# Properties predicted by machine learning for known or invented materials (not calculations)

When NdAgP$_4$O$_{12}$ (#14) (at 300 K) is calculated with ML-r2SCAN, the κ$_L$ (isotopically pure) is 1.16 W/mK.
We ran ML-r2SCAN on Mn$_9$SiGe$_2$O$_{24}$ (#2) (at 300 K) and found that its κ$_L$ (isotopically pure) is 29.4 W/mK.
We ran ML-r2SCAN on Ba4Hf3TiO12 (Amm2) (at 300 K) and found that its κ$_L$ (isotopically pure) is 5.2 W/mK.
When KAgCdSe$_2$ (#62) (temperature: 300) is calculated with ML-r2SCAN+rVV10, the κ$_L$ (avg., isotopically pure, 300 K, r2SCAN-BTE) is 0.43 W/mK.
When SrLa$_2$Ta$_2$N$_6$ (#139) (at 300 K) is calculated with ML-r2SCAN, the κ$_L$ (isotopically pure) is 5.4 W/mK.
When La6FeGe2S14 (P3) (at 300 K) is calculated with ML-r2SCAN, the κ$_L$ (isotopically pure) is 1.31 W/mK.
We ran ML-r2SCAN on Hg$_2$CdS$_3$ (#9) and found that its κ$_L$ (avg., isotopically pure, 300 K, r2SCAN-BTE) is 0.54 W/mK.
When CaMg$_2$MnS$_4$ (#139) is calculated with ML-r2SCAN+rVV10, the κ$_L$ (avg., isotopically pure, 300 K, r2SCAN-BTE) is 3.8 W/mK.
We ran ML-r2SCAN on AgGa$_3$As$_2$Se$_2$ (#115) and found that its κ$_L$ (avg., isotopically pure, 300 K, r2SCAN-BTE) is 2.43 W/mK.
When Fe$_3$Al$_5$O$_{12}$ (#6) (temperature: 300) is calculated with ML-r2SCAN, the κ$_L$ (avg., isotopically pure, 300 K, r2SCAN-BTE) is 16.6 W/mK.
When Sr$_2$PrInTe$_5$ (#36) (at 300 K) is calculated with ML-r2SCAN+rVV10, the κ$_L$ (isotopically pure) is 0.90 W/mK.
We ran ML-r2SCAN+U on GaNi2Ag4F11 (P2/m) (at 300 K) and found that its κ$_L$ (isotopically pure) is 1.11 W/mK.
When NaCuAl2Te4 (P1) (temperature: 300) is calculated with ML-r2SCAN+rVV10, the κ$_L$ (avg., isotopically pure, 300 K, r2SCAN-BTE) is 1.39 W/mK.
We ran ML-r2SCAN on Li3VOS3 (Cmc21) (at 300 K) and found that its κ$_L$ (isotopically pure) is 4.2 W/mK.
We ran ML-r2SCAN on AgBi$_3$O$_6$ (#14) (at 300 K) and found that its κ$_L$ (isotopically pure) is 1.12 W/mK.
We ran ML-r2SCAN+U on BaCaAs4Pd2O16 (P21) (at 300 K) and found that its κ$_L$ (isotopically pure) is 1.65 W/mK.
We ran ML-r2SCAN+rVV10 on Ga4AsP3 (Amm2) and found that its κ$_L$ (avg., isotopically pure, 300 K, r2SCAN-BTE) is 51 W/mK.
We ran ML-r2SCAN on InGeSiAs (R-3) (temperature: 300) and found that its κ$_L$ (avg., isotopically pure, 300 K, r2SCAN-BTE) is 16.5 W/mK.
We ran ML-r2SCAN+U on K2Ce2CoO6 (C2/m) (at 300 K) and found that its κ$_L$ (isotopically pure) is 2.79 W/mK.
We ran ML-r2SCAN on Si$_2$FeWO$_8$ (#65) (at 300 K) and found that its κ$_L$ (isotopically pure) is 18.5 W/mK.
When V2Zn12Se3S3O9 (P-1) (at 300 K) is calculated with ML-r2SCAN+rVV10, the κ$_L$ (isotopically pure) is 5.9 W/mK.
When K$_8$LaCe$_5$Sc$_2$S$_{16}$ (#10) (at 300 K) is calculated with ML-r2SCAN, the κ$_L$ (isotopically pure) is 2.23 W/mK.
We ran ML-r2SCAN+rVV10 on Hg$_2$OBr (#15) (at 300 K) and found that its κ$_L$ (isotopically pure) is 0.90 W/mK.
When ZnInAlO$_4$ (#63) (at 300 K) is calculated with ML-r2SCAN, the κ$_L$ (isotopically pure) is 17.3 W/mK.
We ran ML-r2SCAN on ScAlCr$_2$GeO$_7$ (#4) (at 300 K) and found that its κ$_L$ (isotopically pure) is 8.4 W/mK.
We ran ML-r2SCAN on SnGe$_2$O$_6$ (#15) (at 300 K) and found that its κ$_L$ (isotopically pure) is 5.4 W/mK.
We ran ML-r2SCAN on SrLaAlGeO6 (F-43m) (temperature: 300) and found that its κ$_L$ (avg., isotopically pure, 300 K, r2SCAN-BTE) is 8.0 W/mK.
We ran ML-r2SCAN on KLiSn$_2$Te$_3$ (#31) and found that its κ$_L$ (avg., isotopically pure, 300 K, r2SCAN-BTE) is 0.61 W/mK.
When Zr$_3$O$_2$N$_2$I$_2$ (#164) (at 300 K) is calculated with ML-r2SCAN+rVV10, the κ$_L$ (isotopically pure) is 11.9 W/mK.
We ran ML-r2SCAN on Li3FeS3 (R32) (at 300 K) and found that its κ$_L$ (isotopically pure) is 3.2 W/mK.
We ran ML-r2SCAN on SmY2BiOF10 (Pm) (temperature: 300) and found that its κ$_L$ (avg., isotopically pure, 300 K, r2SCAN-BTE) is 1.80 W/mK.
We ran ML-r2SCAN+U on InCrF4 (C2/c) (at 300 K) and found that its κ$_L$ (isotopically pure) is 1.52 W/mK.